| Formula | Space group | Method | Remark | Result |
|---|---|---|---|---|
| niobium thallium lead oxide (Nb3TlPbO9) | P1 | ML-r2SCAN+rVV10 | - | conduction-band effective mass 1.18 m₀ |
| non-crystalline HfSiAs (atomic ratio Hf:Si:As = 15:62:23) | - | ML-hybrid DFT (HSE06) | a learned potential made the glass | predicted electronic gap not counting tail states 2.26 eV |